# Neural-network predictions for materials that may not exist (not simulated directly)

Compound, Space group, Functional, Hole density of states mass [m_e]
Te6H7BrO3, P212121, ML-r2SCAN+rVV10, 2.61
Tl2ZrSb2Te6, C2/m, ML-r2SCAN+rVV10, 0.49
monoclinic LiAuCl4 (lithium gold chloride), "C2/c, no. 15", ML-DFT (r2SCAN), 5.7
rhombohedral NaTlGa2F8 (sodium thallium gallium fluoride), "R-3, no. 148", ML-r2SCAN+rVV10, 16.0
monoclinic Tm7Gd5Nb4O28 (thulium gadolinium niobium oxide), "Pm, no. 6", ML-DFT (r2SCAN), 4.6
triclinic CsK3Na4LiBe3Cl15, "P-1, no. 2", ML-r2SCAN+rVV10, 8.9
orthorhombic LaTa3O9 (lanthanum tantalum oxide), "Pnma, no. 62", ML-DFT (r2SCAN), 3.58
KYGe2O6, C2/c, ML-DFT (r2SCAN), 6.6